Estimated by a model fitted to DFT

compound; functional; remark; result
P-3m1 Ag2F(10-10) on P63/mcm Hf5Al3N(10-10); ML-estimated r²SCAN+rVV10; -; interface separation energy 3.2 J m-2
Fm-3m Au(111) on I41/amd Mo2N(100); ML-estimated r²SCAN+rVV10; -; interface separation energy 2.7 J m-2
RuAl(110) in contact with Al-terminated AlB2(0001); ML-estimated r²SCAN+rVV10; this method has passed no lab check, and failed one on pairs that react; work of interfacial separation per unit area 4.3 J m-2
ZnWO4(010) (P2/c)/TeO2(101) (P41212) interface; ML-estimated r²SCAN+rVV10; -; interface separation energy 0.6 J m-2
Pt3Ge(112) (I4/mcm)/Nb4AlC3(0001) (P63/mmc) interface; ML-estimated r²SCAN+rVV10; -; interface separation energy 4.8 J m-2
Hf2S(10-12) (P63/mmc)/Na4OI2(001) (I4/mmm) interface; ML-estimated r²SCAN+rVV10; this method failed a lab check: work of separation; interface separation energy 0.5 J m-2
Cmcm BaPd(111) on Pnma BaCu2Se2(001); ML-estimated r²SCAN+rVV10; this method failed a lab check: work of separation; interface separation energy 1.8 J m-2
Pm-3m PdCu3(110) on P63/m PrBr3(10-11); ML-estimated r²SCAN+rVV10; this method failed a lab check: work of separation; interface separation energy 0.7 J m-2
PdGa(100) (P213)/YNi2(100) (Fd-3m) interface; ML-estimated r²SCAN+rVV10; -; interface separation energy 3.3 J m-2
Ba2PbO4(110) (I4/mmm)/HfSiO4(100) (I41/amd) interface; ML-estimated r²SCAN+rVV10; -; interface separation energy 1.6 J m-2
AuSn(0001) (P63/mmc)/Ag(111) (Fm-3m) interface; ML-estimated r²SCAN+rVV10; -; interface separation energy 1.9 J m-2
MgO(100) (Fm-3m)/PrOCl(001) (P4/nmm) interface; ML-estimated r²SCAN+rVV10; -; interface separation energy 0.3 J m-2
P3121 Te(10-10) on R-3m RbYS2(10-14); ML-estimated r²SCAN+rVV10; -; interface separation energy 0.4 J m-2
TaSe3(10-1) (P21/m)/GdTaO4(010) (P2/c) interface; ML-estimated r²SCAN+rVV10; this method failed a lab check: work of separation; interface separation energy 0.3 J m-2
NbSi2(10-11) (P6222)/TiSi2(021) (Cmcm) interface; ML-estimated r²SCAN+rVV10; -; interface separation energy 3.1 J m-2
Cmcm ScGe(010) on Pnnm PtGe2(010); ML-estimated r²SCAN+rVV10; -; interface separation energy 1.9 J m-2
LaRh(010) (Cmcm)/Ta2B(001) (I4/mcm) interface; ML-estimated r²SCAN+rVV10; -; interface separation energy 3.1 J m-2
CuPd(110) on TiC(110) (rock salt structure); ML-estimated r²SCAN+rVV10; this method has passed no lab check, and failed one on pairs that react; work of interfacial separation per unit area 3.8 J m-2
Os(10-10) (P63/mmc)/Cu2ZnSiTe4(001) (I-42m) interface; ML-estimated r²SCAN+rVV10; this method failed a lab check: work of separation; interface separation energy 2 J m-2
Al(110) (Fm-3m)/RbErS2(10-14) (R-3m) interface; ML-estimated r²SCAN+rVV10; this method failed a lab check: work of separation; interface separation energy 0.7 J m-2
ZrGe2(010) (Cmcm)/CuCl(110) (F-43m) interface; ML-estimated r²SCAN+rVV10; this method failed a lab check: work of separation; interface separation energy 1.4 J m-2
AgAlTe2(110) (I-42d)/LiCl(100) (Fm-3m) interface; ML-estimated r²SCAN+rVV10; -; interface separation energy 0.2 J m-2
Sr2Nb5O9(001) (P4/mmm)/AgAlO2(10-10) (P63/mmc) interface; ML-estimated r²SCAN+rVV10; this method failed a lab check: work of separation; interface separation energy 1.3 J m-2
R-3m RbSmSe2(0001) on P63/mmc BN(0001); ML-estimated r²SCAN+rVV10; -; interface separation energy 0.2 J m-2
TiSi2(010) (Cmcm)/Pd(100) (Fm-3m) interface; ML-estimated r²SCAN+rVV10; -; interface separation energy 4.5 J m-2
Na(110) in contact with TiAl-terminated Ti3AlN(111); ML-estimated r²SCAN+rVV10; this method has passed no lab check, and failed one on pairs that react; work of interfacial separation per unit area 1.2 J m-2
Fm-3m Co2MnGa(100) on Pnnm CrB4(100); ML-estimated r²SCAN+rVV10; -; interface separation energy 5.6 J m-2
AlNbO4(001) (C2/m)/Sr3Ti2O7(001) (I4/mmm) interface; ML-estimated r²SCAN+rVV10; -; interface separation energy 1 J m-2
HfS2(0001) (P-3m1)/Rb2Te(111) (Fm-3m) interface; ML-estimated r²SCAN+rVV10; -; interface separation energy 0.3 J m-2
Im-3m Nb(110) on Pm-3m SrHg(100); ML-estimated r²SCAN+rVV10; -; interface separation energy 2.2 J m-2
LuMg(100) (Pm-3m)/InN(11-20) (P63mc) interface; ML-estimated r²SCAN+rVV10; this method failed a lab check: work of separation; interface separation energy 3.4 J m-2
Pa-3 MgTe2(100) on Fm-3m Rb2O(100); ML-estimated r²SCAN+rVV10; -; interface separation energy 0.4 J m-2